{"formula": "ZnAlSbTe", "sg": "R3m", "case": "Co on Sb's site", "xc": "ML-HSE06 hybrid DFT", "remark": "further charges may be stable", "transition level above valence band (0/-1) [eV]": 0.2}
{"formula": "interface of LaAlxY1−xO3 (x = 0.75) with SrGeO3 (substrate: CaZrO3(001))", "xc": "an ML model of a dielectric-dependent hybrid + spin-orbit coupling", "remark": "this method failed a lab check", "hole barrier from the first layer into the second [eV]": -0.1}